Surrogate-model predictions

When the Pnma TiSi(110)/Pnma YCrO3(100) interface is calculated with surrogate r2SCAN+rVV10 (remark: this method failed a lab check: work of separation), the work per unit area to separate the interface into two free surfaces is 2.3 J m⁻².

When the Fm-3m Cu(110)/Pm-3m TiTc(110) interface is calculated with surrogate r2SCAN+rVV10, the work per unit area to separate the interface into two free surfaces is 3.9 J m⁻².

When the Fm-3m ScSe(100)/Fm-3m LaSe(100) interface is calculated with surrogate r2SCAN+rVV10, the work per unit area to separate the interface into two free surfaces is 0.6 J m⁻².

We ran surrogate r2SCAN+rVV10 on the Fm-3m Al(111)/P-3m1 SnSe2(0001) interface (remark: this method failed a lab check: work of separation) and found that its work per unit area to separate the interface into two free surfaces is 1.4 J m⁻².

We ran surrogate r2SCAN+rVV10 on Pm-3m TiRe(111) on P63/mcm Ta5N6(0001) and found that its work per unit area to separate the interface into two free surfaces is 4.2 J m⁻².

When the Pm-3m CsAu(110)/Pbca HfO2(001) interface is calculated with surrogate r2SCAN+rVV10, the work per unit area to separate the interface into two free surfaces is 0.7 J m⁻².

When Pnma PtSi(101) on Pm-3m CoGa(110) is calculated with surrogate r2SCAN+rVV10, the work per unit area to separate the interface into two free surfaces is 2.8 J m⁻².

We ran surrogate r2SCAN+rVV10 on the P6/mmm YbSi2(11-21)/R-3c AlF3(01-12) interface (remark: this method failed a lab check: work of separation) and found that its work per unit area to separate the interface into two free surfaces is 0.8 J m⁻².

When the P6_422 TaSi2(10-10)/I-42d CuInSe2(110) interface is calculated with surrogate r2SCAN+rVV10 (remark: this method failed a lab check: work of separation), the work per unit area to separate the interface into two free surfaces is 1.7 J m⁻².

We ran surrogate r2SCAN+rVV10 on the Pm-3m LaSn3(111)/C2/m TaAs2(20-1) interface and found that its work per unit area to separate the interface into two free surfaces is 1.6 J m⁻².

We ran surrogate r2SCAN+rVV10 on the Pm-3m ThRh3(100)/C2/m Lu2Si2O7(110) interface (remark: this method failed a lab check: work of separation) and found that its work per unit area to separate the interface into two free surfaces is 1.2 J m⁻².

When the P-62m TaN(10-11)/P4/mmm Ba2Nb5O9(001) interface is calculated with surrogate r2SCAN+rVV10, the work per unit area to separate the interface into two free surfaces is 1.9 J m⁻².

When the P4/mmm MnIr(112)/P-42_1c Pd4Se(100) interface is calculated with surrogate r2SCAN+rVV10, the work per unit area to separate the interface into two free surfaces is 4 J m⁻².

We ran surrogate r2SCAN+rVV10 on the Pm-3n V3Ge(100)/I-42m V3S(100) interface and found that its work per unit area to separate the interface into two free surfaces is 4.4 J m⁻².

When the Pm-3m ScAl3(100)/P-1 HfZrO4(101) [baddeleyite (-101)] interface is calculated with surrogate r2SCAN+rVV10 (remark: this method failed a lab check: work of separation), the work per unit area to separate the interface into two free surfaces is 1.5 J m⁻².

We ran surrogate r2SCAN+rVV10 on the P2_13 PdGa(111)/P-3m1 Nd2O2S(0001) interface (remark: this method failed a lab check: work of separation) and found that its work per unit area to separate the interface into two free surfaces is 1.3 J m⁻².